Machine-learning estimates, not calculations

Crystal & Method & Remark & Result \\
\hline
Fm-3m Pd (100) on a Pm-3m TbHg (111) substrate & ML-estimated r²SCAN+rVV10 & - & interface separation energy 3.94 J/m² \\
P-43m Cu3TaS4 (110) on a R3c BiAlO3 (11-20) substrate & ML-estimated r²SCAN+rVV10 & - & interface separation energy 1.08 J/m² \\
P213 RhSi(100) on Pm-3m YZn(100) & ML-estimated r²SCAN+rVV10 & - & interface separation energy 3.2 J/m² \\
Cmcm TiSi2 (010) on a Pm-3m LaSn3 (100) substrate & ML-estimated r²SCAN+rVV10 & - & interface separation energy 2.15 J/m² \\
P4132 Ta3Al2C(100) on I41/amd MoB(001) & ML-estimated r²SCAN+rVV10 & - & interface separation energy 4.36 J/m² \\
R-3c Ni3C (01-12) on a P312 SrGeTeO6 (0001) substrate & ML-estimated r²SCAN+rVV10 & this method failed a lab check: work of separation & interface separation energy 1.24 J/m² \\
Cd (0001)/rutile-type SiO2 (100) & ML-estimated r²SCAN+rVV10 & this method failed a lab check: a work of adhesion's change between two substrates & work of interfacial separation per unit area 0.35 J/m² \\
Ima2 Sr2In2O5 (100) on a R3m GeTe (11-20) substrate & ML-estimated r²SCAN+rVV10 & - & interface separation energy 1.77 J/m² \\
Ga (010)/Li3PO4 (010) & ML-estimated r²SCAN+rVV10 & this method failed a lab check: a work of adhesion's change between two substrates & work of interfacial separation per unit area 0.37 J/m² \\
Pm-3m YMg (110) on a Fm-3m Pd (111) substrate & ML-estimated r²SCAN+rVV10 & - & interface separation energy 4.21 J/m² \\
P63/mmc MnAs(10-10) on Pm-3m SrTiO3(110) & ML-estimated r²SCAN+rVV10 & this method failed a lab check: work of separation & interface separation energy 1.22 J/m² \\
P-3m1 PtSe2(0001) on P63/mmc Be(10-10) & ML-estimated r²SCAN+rVV10 & - & interface separation energy 0.83 J/m² \\